Sr₃CoPtO₆ in C2/c, T = 300 K by ML-r2SCAN+U -> isotopically pure lattice thermal conductivity 3.2 W/(m K)
TlPbClF₂ in P2₁/m by ML-r2SCAN+rVV10 -> formation energy -2.0 eV/atom
Cd(0001)/monolayer MoS₂ by ML-r2SCAN+rVV10 -> unrelaxed work of separation 0.5 J/m²
La₂HfMn₆N₇ in Immm by ML-PBEsol -> shear modulus 102 GPa
Cu₂O(110) covered by NbC(100) by ML-r2SCAN+rVV10 (remark: this method failed a lab check) -> work of separation 1.8 J/m²
monolayer TiS3 on Bi(01-12) by ML-r2SCAN+rVV10 -> unrelaxed work of separation 0.4 J/m²
Y₃ZnGa₃ in R3̄m by ML-revTPSS -> formation energy -0.6 eV/atom
BeCoAs₂O₇ in P2₁/c by ML-r2SCAN+U -> shear modulus 50 GPa
Sc₁₂Fe₃C₄Se in P2/m by ML-PBEsol -> resistivity at 300 K 155 μΩ cm
Tl₂B₄O₇ in P1̄, interstitial O by ML-r2SCAN with HSE06 band edges (remark: further charges may be stable) -> transition level above valence band (0/-1) 1.7 eV
Y3GaO6 in Cmc21 by ML-r2SCAN -> mean lattice thermal conductivity with one isotope of each element at 300 K by the Boltzmann equation in r2SCAN 6 W/(m K)
non-crystalline lanthanum hafnium oxynitride (La₀.₈₇Hf₀.₁₃O₁.₀₄₃N₀.₃₄₈) by ML-r2SCAN+rVV10 (remark: a learned potential made the glass) -> formation energy -3.1 eV/atom
Pna21 MgSiN2(010) on Fm-3m La(100) by ML-r2SCAN+rVV10 (remark: this method failed a lab check) -> work of separation 2.3 J/m²
WSi₃ in Pm3̄n by ML-r2SCAN -> bulk modulus 169 GPa
NdAlO3 in Pnma, (100) surface, from the bulk band edges by ML-r2SCAN (remark: 4f levels left out) -> ionization potential 6.9 eV
rubidium hexachloropalladate in Fm3̄m by ML-HSE06 -> electronic permittivity 3.4
HfTa₂B₄ (0 0 1) surface in Immm by ML-r2SCAN -> work function 4.2 eV
VZnAl2 in I-4m2, (111) surface by an ML model of the study of adsorption in HSE06+D4 (starting from r2SCAN's structures) -> adsorption energy of H by HSE06+D4 -0.7 eV
Li₃BiSe₃ in R3̄ by ML-r2SCAN -> electronic permittivity 6.8
La3ZnAlS7 in P63, In on Zn's site by ML-r2SCAN with HSE06 band edges (remark: further charges may be stable) -> transition level above valence band (+1/0) 2.3 eV
Rb₃Ni₂NbO₆ in C2/m by ML-r2SCAN+U -> electron effective mass 4 m_e
CaI₂(0001)/ZnTe(110) heterostructure, coincidence cell 2 by ML-r2SCAN+rVV10 with HSE06 band edges -> valence offset (film less substrate) -1.6 eV
YAgGe₂Se₄ in Fmm2 by ML-r2SCAN and r2SCAN+rVV10 -> static dielectric constant 42
film of ZrNi₃ on 6H-SiC(0001̄) by ML-r2SCAN -> interface energy 1.3 J/m²
KRbCdSiSe₄ in Pca2₁, temperature: 300 by ML-r2SCAN+rVV10 -> mean lattice thermal conductivity with one isotope of each element at 300 K by the Boltzmann equation in r2SCAN 0.4 W/(m K)
SrTl(100) on a GdAlO₃(110) substrate by ML-r2SCAN+rVV10 with HSE06 band edges (remark: this method failed a lab check; 4f levels left out) -> electron barrier 2.4 eV
Os(0001)/BaO-ended BaTiO₃(001) stack by ML-r2SCAN+rVV10 with HSE06 band edges -> electron barrier 2.5 eV
Pt(111) on MgO(110) (rock salt structure) by ML-r2SCAN+rVV10 with HSE06 band edges -> electron barrier 3.6 eV
RaAl₂O₄ in P2₁ by ML-r2SCAN0 -> electronic permittivity 2.7
Hg₂CdSeS₂ in Cmc2₁, H interstitial by an ML model of the study of a defect (r2SCAN, against HSE06's band edges) (remark: further charges may be stable) -> defect's formation energy in mid-gap, under the growth that favours it 0.6 eV
non-crystalline As₀.₄₁S₀.₃₄Se₀.₂₅ by ML-r2SCAN+rVV10 (remark: a learned potential made the glass) -> Young's modulus 15 GPa
MnF2 in P42/mnm by ML-r2SCAN -> electronic permittivity 2.4